# Values estimated by a neural network for real and hypothetical materials (not calculations)

Ti$_2$Cs$_4$NH$_2$OF$_{15}$ (P1)
functional: ML-DFT-r2SCAN
shear modulus G: 6.5 GPa

PdMgPt intermetallic (Pnma)
functional: ML-DFT-r2SCAN
shear modulus G: 48.8 GPa

Y3Sc3Cr2C6 (P-3m1)
functional: ML-DFT-r2SCAN
shear modulus G: 61 GPa

MgZnIn intermetallic (I4mm)
functional: ML-DFT-r2SCAN
shear modulus G: 15.9 GPa

Sc$_6$GaBi intermetallic (P4/mmm)
functional: ML-DFT-r2SCAN
shear modulus G: 39.8 GPa

SmAl2C2 (P63/mmc)
functional: ML-DFT-r2SCAN
shear modulus G: 119 GPa

thallium aluminum oxide TlAl$_3$O$_6$ (Cmmm)
functional: ML-DFT-r2SCAN
shear modulus G: 90 GPa

BaNiCuP2 (P-3)
functional: ML-DFT-r2SCAN
shear modulus G: 40.3 GPa

nickel aluminum germanide Ni$_5$AlGe (P4/mmm)
functional: ML-DFT-r2SCAN
shear modulus G: 78 GPa

Ba5Nb4O15 (P-3m1)
functional: ML-DFT-r2SCAN
shear modulus G: 61 GPa

PdTl$_2$As$_4$Se$_8$ (C2/c)
functional: ML-r2SCAN+rVV10
shear modulus G: 9.0 GPa

PdAg$_2$Au$_4$ intermetallic (P6$_3$mc)
functional: ML-DFT-r2SCAN
shear modulus G: 32.3 GPa

BiLu$_4$Te$_2$S (P2/m)
functional: ML-DFT-r2SCAN
shear modulus G: 39.8 GPa

Ba3Mo2O9 (P63/mmc)
functional: ML-r2SCAN+U
shear modulus G: 32.5 GPa

Ba$_2$PdSn intermetallic (Pmmn)
functional: ML-DFT-PBEsol
shear modulus G: 11.6 GPa

CoSiGeIr$_2$Ru (P1)
functional: ML-DFT-r2SCAN
shear modulus G: 87 GPa

platinum molybdenum boride Pt$_2$MoB$_4$ (I4/mmm)
functional: ML-DFT (LDA)
shear modulus G: 108 GPa

Ru$_3$Co$_2$FeCa$_3$O$_{15}$ (P2$_1$/c)
functional: ML-r2SCAN+U
shear modulus G: 89 GPa

palladium titanium fluoride PdTiF$_6$ (R$\bar{3}$)
functional: ML-DFT-r2SCAN
shear modulus G: 21.6 GPa

Rb3LaNp2Te6 (C2/m)
functional: ML-r2SCAN+rVV10
shear modulus G: 17.2 GPa

TiRh$_2$In$_7$ intermetallic (I4/mmm)
functional: ML-r2SCAN+rVV10
shear modulus G: 41.1 GPa

Y7Ga16NbO32 (C2)
functional: ML-r2SCAN+U
shear modulus G: 62 GPa

Sc$_4$IrCu$_3$ intermetallic (R$\bar{3}$m)
functional: ML-DFT-r2SCAN
shear modulus G: 47.1 GPa

Ti$_2$Zr intermetallic (I4/mmm)
functional: ML-DFT-r2SCAN
shear modulus G: 35.0 GPa

bismuth zinc tin oxide Bi$_2$ZnSnO$_6$ (P3m1)
functional: ML-DFT-r2SCAN
shear modulus G: 37.0 GPa

rubidium copper sulfide Rb$_3$CuS$_2$ (R$\bar{3}$c)
functional: ML-DFT-r2SCAN
shear modulus G: 6.4 GPa

Sc$_3$Al intermetallic (P6$_3$/mmc)
functional: ML-DFT-r2SCAN
shear modulus G: 44.2 GPa

hexagonal BiCa5NdSiSr (P6_3mc, hexagonal)
functional: ML-DFT-r2SCAN
shear modulus G: 16.9 GPa

copper zirconium telluride CuZrTe$_2$ (P$\bar{1}$)
functional: ML-r2SCAN+rVV10
shear modulus G: 30.3 GPa

KRhNp2S4 (Cmcm)
functional: ML-DFT-r2SCAN
shear modulus G: 27.1 GPa

Co(NO$_3$)$_2$·2H$_2$O (P2$_1$/c)
functional: ML-r2SCAN+U
shear modulus G: 15.1 GPa

lead tin selenide Pb$_4$SnSe$_5$ (R$\bar{3}$m)
functional: ML-DFT-r2SCAN
shear modulus G: 29.2 GPa